ZrSc4FeRh3 (P4/mmm) by ML-r2SCAN, quasi-harmonic to first order -> mean linear thermal expansion at 300 K by r2SCAN 9.5 10⁻⁶/K
trigonal MoCo₆Al₅ (P-3) by ML-r2SCAN, quasi-harmonic to first order -> mean linear thermal expansion at 300 K by r2SCAN 9.4 10⁻⁶/K
orthorhombic Ge₃(BO₃)₂ (Pnnm) by ML-r2SCAN+U -> mean linear thermal expansion at 300 K 14.0 ppm/K
cubic Au₈Rh₄Pt (Fd-3m) by ML-DFT-r2SCAN -> mean linear thermal expansion at 300 K 12.6 ppm/K
hexagonal Ga₅C₃N (P6₃mc) by ML-DFT-r2SCAN -> mean linear thermal expansion at 300 K 6.1 ppm/K
monoclinic AlZn₂ (C2/m) by ML-r2SCAN, quasi-harmonic to first order -> mean linear thermal expansion at 300 K by r2SCAN 21.3 10⁻⁶/K
orthorhombic RuSbP (Pmn2₁) by ML-DFT-r2SCAN -> mean linear thermal expansion at 300 K 6.4 ppm/K
monoclinic Rb₂(HF)(BF₄)F (Cm) by ML-DFT-r2SCAN -> mean linear thermal expansion at 300 K 30.6 ppm/K
monoclinic Y₂SiZn₁₆ (C2/m) by ML-r2SCAN, quasi-harmonic to first order -> mean linear thermal expansion at 300 K by r2SCAN 18.0 10⁻⁶/K
Sc12CuSi5B2 (P3) by ML-r2SCAN, quasi-harmonic to first order -> mean linear thermal expansion at 300 K by r2SCAN 9.8 10⁻⁶/K
Hf3Sc4O12 (R-3m) by ML-DFT-r2SCAN -> mean linear thermal expansion at 300 K 9.7 ppm/K
orthorhombic Ti₃Ni₂Si₃ (Cmcm) by ML-r2SCAN, quasi-harmonic to first order -> mean linear thermal expansion at 300 K by r2SCAN 8.7 10⁻⁶/K